Values estimated by a neural network for materials that may not exist (not calculations).

Within ML-DFT (r2SCAN), AuCo/a-ZrO2, interfacial oxygen 4.5 nm⁻² (remark: a learned potential made the glass) is found to have an unrelaxed work of adhesion of 2.36 J m⁻².